# Approximate values from a learned model for materials that may not exist (not calculations)

MoWO6 in I41md, Ti on Mo's site by an ML model of the study of a defect (r2SCAN, against HSE06's band edges) (remark: further charges may be stable) -> defect's formation energy in mid-gap, under the growth that favours it 2.64 eV
orthorhombic HgCu2SiSe2S2 in #42, vanadium incorporated on the Si sublattice, in the growth environment that most promotes this defect by ML-r2SCAN with HSE06 band edges (remark: further charges may be stable) -> formation energy with Fermi level in mid gap 1.06 eV
cubic Y2HgTe4 in #227, Te self-interstitial (Te_{i}), in the growth environment that most promotes this defect by ML-r2SCAN with HSE06 band edges (remark: further charges may be stable) -> formation energy with Fermi level in mid gap 1.54 eV
Mg2ZrSnSe8 in Pnma, Bi on Sn's site, in the growth that favours it most by ML-r2SCAN+rVV10 with HSE06 band edges (remark: further charges may be stable) -> formation energy with Fermi level in mid gap 0.47 eV
rhombohedral InCdAsS in #160, O incorporated on the As sublattice (O_{As}), in the growth environment that most promotes this defect by ML-r2SCAN+rVV10 with HSE06 band edges (remark: further charges may be stable) -> formation energy with Fermi level in mid gap 1.19 eV
monoclinic Fe4Bi2SrS10 in #14, Fe vacancy (V_{Fe}), in the growth environment that most promotes this defect by ML-r2SCAN with HSE06 band edges (remark: further charges may be stable) -> formation energy with Fermi level in mid gap 1.23 eV
monoclinic Cd2Mg2Te3Se in #5, Au incorporated on the Cd sublattice (Au_{Cd}), in the growth environment that most promotes this defect by ML-r2SCAN+rVV10 with HSE06 band edges (remark: further charges may be stable) -> formation energy with Fermi level in mid gap 0.96 eV
MgBe4TeSe4 in Cc, Co on Se's site by an ML model of the study of a defect (r2SCAN+rVV10, against HSE06's band edges, with one trapped carrier's self-interaction removed) (remark: further charges may be stable) -> defect's formation energy in mid-gap, under the growth that favours it 2.83 eV
AgFeCr4Se8 in F-43m, In on Cr's site, in the growth that favours it most by ML-r2SCAN+rVV10 with HSE06 band edges (remark: further charges may be stable) -> formation energy with Fermi level in mid gap 0.65 eV
monoclinic VSr2N3 in #15, interstitial H atom (H_{i}), in the growth environment that most promotes this defect by ML-r2SCAN with HSE06 band edges (remark: further charges may be stable) -> formation energy with Fermi level in mid gap 0.46 eV
triclinic Zn2Sr4As3N in #2, Mn incorporated on the Zn sublattice (Mn_{Zn}), in the growth environment that most promotes this defect by ML-r2SCAN with HSE06 band edges (remark: further charges may be stable) -> formation energy with Fermi level in mid gap 0.25 eV
Mg2Ga2O5 in Pbam, O vacancy, in the growth that favours it most by ML-r2SCAN with HSE06 band edges (remark: further charges may be stable) -> formation energy with Fermi level in mid gap 0.47 eV